These calculated values have been blurred a little, so none is exact

approximate HSE06 predicts that the nearest-neighbour configuration of a vacancy on the Hf sublattice and a single Sn atom replacing Hf in monoclinic HfO2 (remark: the host may rearrange around Sn_Hf–v_Hf(-1); the host may rearrange around Sn_Hf–v_Hf(-2); Sn_Hf–v_Hf can rearrange into a lower defect) has a transition level above valence band (-1/-2) of 1.7 eV.

approximate HSE06 gives a nearest-neighbor pair of an O interstitial and a Si vacancy in beta-Si3N4 (remark: v_Si–O_i(-4) may not be converged; v_Si–O_i can rearrange into a lower defect) a ε(-3/-4) above the valence band maximum of 2.91 eV.

approximate HSE06 gives one Ta atom in place of a host Zr atom and Mg substituting for Zr on neighbouring sites in monoclinic ZrO2 in P21/c (remark: the host may rearrange around Mg_Zr–Ta_Zr(+2); the host may rearrange around Mg_Zr–Ta_Zr(+1)) a +2/+1 ionization level above the VBM of 0.3 eV.

approximate HSE06 predicts that a complex of the S_O substitutional defect and Na occupying one Zn site at nearest-neighbour separation in wurtzite ZnO (remark: Na_Zn–S_O(+5) can rearrange into a lower defect; the host may rearrange around Na_Zn–S_O(+5); Na_Zn–S_O(+5) may not be converged) has a thermodynamic charge transition level (+5/+3) from the valence band of 0.56 eV.